Learned estimates of DFT results for known or invented materials (not simulated directly).

Re(0001)/BaF2(110) by ML-r²SCAN+rVV10 with HSE06 band edges -> electron barrier 3.41 eV
Mo(110)/KMgF3(110) by ML-r²SCAN+rVV10 with HSE06 band edges -> electron barrier 3.11 eV
Re(0001)/NaTaO3(001) by ML-r²SCAN+rVV10 with HSE06 band edges -> electron barrier 0.32 eV
Pb(111)/LiYF4(112) by ML-r²SCAN+rVV10 with HSE06 band edges -> electron barrier 3.74 eV
Sb(0001)/polar orthorhombic hafnia-type ZrO2(110) by ML-r²SCAN+rVV10 with HSE06 band edges -> electron barrier 2.85 eV
TiN(001)/BaO(110) by ML-r²SCAN+rVV10 with HSE06 band edges -> electron barrier -0.05 eV
Zr(0001)/Y2Si2O7(111) by ML-r²SCAN+rVV10 with HSE06 band edges -> electron barrier 1.67 eV
Ca(001) on SrO(001) (rock salt structure) by ML-r²SCAN+rVV10 with HSE06 band edges -> electron barrier 0.63 eV
Zn(0001) on ZrO2-ended BaZrO3(001) (cubic perovskite structure) by ML-r²SCAN+rVV10 with HSE06 band edges -> electron barrier 1.59 eV
Ga(010)/La2SiO5(100) by ML-r²SCAN+rVV10 with HSE06 band edges -> electron barrier 2.48 eV
Cu(001) on TiO2(001) (anatase structure) by ML-r²SCAN+rVV10 with HSE06 band edges -> electron barrier 0.16 eV
CuZn(110)/LiNbO3(11−20) by ML-r²SCAN+rVV10 with HSE06 band edges -> electron barrier 0.75 eV
Cd(0001) on CaF2(110) (fluorite structure) by ML-r²SCAN+rVV10 with HSE06 band edges -> electron barrier 4.03 eV
Cu(001)/YTaO4(010) by ML-r²SCAN+rVV10 with HSE06 band edges -> electron barrier 1.03 eV
Ru(0001)/TeO2(101) by ML-r²SCAN+rVV10 with HSE06 band edges -> electron barrier 1.83 eV
Co(0001)/MgWO4(−111) by ML-r²SCAN+rVV10 with HSE06 band edges -> electron barrier 0.96 eV
CuZn(110)/ThO2(110) by ML-r²SCAN+rVV10 with HSE06 band edges -> electron barrier 3.17 eV
Al3Sc(111) on Si-ended La2SiO5(010) (X1 oxyorthosilicate structure) by ML-r²SCAN+rVV10 with HSE06 band edges -> electron barrier 1.68 eV
AgMg(110) on Al-ended LiAlO2(101) (γ-LiAlO2 structure) by ML-r²SCAN+rVV10 with HSE06 band edges -> electron barrier 2.52 eV
In(101)/SrMoO4(001) by ML-r²SCAN+rVV10 with HSE06 band edges -> electron barrier 0.75 eV
In(101) on MgF2(101) (rutile structure) by ML-r²SCAN+rVV10 with HSE06 band edges -> electron barrier 2.68 eV
Pt3Sn(111)/β-silicon nitride-type Si3N4(0001) by ML-r²SCAN+rVV10 with HSE06 band edges -> electron barrier 4.29 eV
CuPd(110)/Ta2O5(110) by ML-r²SCAN+rVV10 with HSE06 band edges -> electron barrier 2.17 eV
Rh(001) on LiAlO2(100) (γ-LiAlO2 structure) by ML-r²SCAN+rVV10 with HSE06 band edges -> electron barrier 2.69 eV